Estimates for ideal, clean interfaces

α-Al(111) on a cubic SrMg(110) substrate
functional: surrogate r2SCAN+rVV10
work of separation: 1.49 J/m2

P4/mmm MnIr(110) on I-42d CuGaSe2(110)
functional: surrogate r2SCAN+rVV10
remark: this method failed a lab check: work of separation
work of separation: 2.12 J/m2

WC-type ZrTe(10-10) on a hexagonal Cd(10-10) substrate
functional: surrogate r2SCAN+rVV10
work of separation: 0.63 J/m2

L12 VRh3(110) on a hexagonal Re(0001) substrate
functional: surrogate r2SCAN+rVV10
work of separation: 4.79 J/m2

tetragonal Sn(110) on a yellow TlI(001) substrate
functional: surrogate r2SCAN+rVV10
remark: this method failed a lab check: work of separation
work of separation: 0.43 J/m2

Pm-3m HoTl(100) on Pm-3n V3Si(110)
functional: surrogate r2SCAN+rVV10
work of separation: 3.59 J/m2

fluorite-type DyH2(110) on a cubic K2O(110) substrate
functional: surrogate r2SCAN+rVV10
remark: this method failed a lab check: work of separation
work of separation: 1.01 J/m2

face-centered cubic Pt(100) on a rhombohedral KLaO2(0001) substrate
functional: surrogate r2SCAN+rVV10
remark: this method failed a lab check: work of separation
work of separation: 0.69 J/m2

cubic PbSe(111) on a rhombohedral Ca2AsI(0001) substrate
functional: surrogate r2SCAN+rVV10
work of separation: 0.34 J/m2

A15 W(110) on an orthorhombic YGe(010) substrate
functional: surrogate r2SCAN+rVV10
work of separation: 3.29 J/m2

orthorhombic perovskite SrNbO3(010) on a cubic LaMg(110) substrate
functional: surrogate r2SCAN+rVV10
work of separation: 1.66 J/m2

monoclinic Nb2Se(001) on a tetragonal Ta5Ge3(110) substrate
functional: surrogate r2SCAN+rVV10
work of separation: 2.46 J/m2

Fddd TiGe2(111) on P63/mcm Sc5Ge3(10-10)
functional: surrogate r2SCAN+rVV10
work of separation: 2.67 J/m2

cubic AlP(100) on an orthorhombic SiS2(010) substrate
functional: surrogate r2SCAN+rVV10
work of separation: 0.38 J/m2

hexagonal YSi2(10-10) on a rhombohedral AgInO2(01-12) substrate
functional: surrogate r2SCAN+rVV10
remark: this method failed a lab check: work of separation
work of separation: 1.61 J/m2

hexagonal ZrB2(10-11) on a tetragonal BaSrTi2O6(100) [perovskite (110)] substrate
functional: surrogate r2SCAN+rVV10
remark: this method failed a lab check: work of separation
work of separation: 1.83 J/m2

Pna21 MgGeN2(010) on P63/mmc K3As(0001)
functional: surrogate r2SCAN+rVV10
work of separation: 0.59 J/m2

cubic VH2(111) on a MAX-phase Ti2GaN(0001) substrate
functional: surrogate r2SCAN+rVV10
work of separation: 4.59 J/m2

cubic MgPd(100) on a cubic Tl2PtCl6(100) substrate
functional: surrogate r2SCAN+rVV10
remark: this method failed a lab check: work of separation
work of separation: 1.48 J/m2

tetragonal Ta5Ge3(110) on a cubic Cu3Au(100) substrate
functional: surrogate r2SCAN+rVV10
work of separation: 3.81 J/m2

NaCl-type ErAs(100) on a tetragonal CuAl2(101) substrate
functional: surrogate r2SCAN+rVV10
work of separation: 1.39 J/m2

Fd-3m NdPt2(111) on I4/mmm NbPd3(001)
functional: surrogate r2SCAN+rVV10
work of separation: 3.72 J/m2

hexagonal Co(0001) on a kesterite-type Cu2ZnGeTe4(001) substrate
functional: surrogate r2SCAN+rVV10
remark: this method failed a lab check: work of separation
work of separation: 1.98 J/m2

tetragonal MoSi2(110) on a tetragonal Sm2O2Te(101) substrate
functional: surrogate r2SCAN+rVV10
remark: this method failed a lab check: work of separation
work of separation: 1.17 J/m2